Learned estimates of DFT results for known or invented materials (not first-principles results)

ML-HSE06 with spin–orbit coupling run on interface of InxGa1−xAs (x = 0.5625) with HgxZn1−xSe (x = 0.625) grown on InP(001) (remark: this method failed a lab check) finished: VBO (In0.5625Ga0.4375As − Hg0.625Zn0.375Se) = 0.31 eV